Learned estimates of DFT results (not calculations).

ML-r²SCAN run on tetragonal AgGaHf2O9Pd2 (I-4, no. 82) finished: electron effective mass = 1.89 m₀
ML-r²SCAN run on triclinic AsN7Sb8Sr16Zn8 (P-1, no. 2) finished: electron effective mass = 0.79 m₀
ML-r2SCAN+U run on CaAl2Se6 (C2/m) finished: electron effective mass = 0.54 m₀
ML-r2SCAN+rVV10 run on NaTl2NbS4 (Fddd) finished: electron effective mass = 1.44 m₀
ML-r²SCAN run on orthorhombic O12Ru2Sr7 (Cmcm, no. 63) finished: electron effective mass = 6.9 m₀
ML-r2SCAN+rVV10 run on Rb8Mn3Bi2Cl20 (P-4) finished: electron effective mass = 2.36 m₀
ML-r2SCAN+rVV10 run on rhombohedral ordered FrRb0.75Na0.25Al2Cl8 (R-3m, no. 166) finished: electron effective mass = 0.45 m₀
ML-r2SCAN+rVV10 run on orthorhombic Br3Li2Rb (Immm, no. 71) finished: electron effective mass = 0.38 m₀
ML-r2SCAN+rVV10 run on Lu2ZnSe4 (Pnma) finished: electron effective mass = 0.56 m₀
ML-r²SCAN run on NaCuO6 (R-3) finished: electron effective mass = 5.3 m₀
ML-r2SCAN+rVV10 run on orthorhombic MnRb2S2 (Ibam, no. 72) finished: electron effective mass = 0.40 m₀
ML-r²SCAN run on SrCF (C2/m) finished: electron effective mass = 0.98 m₀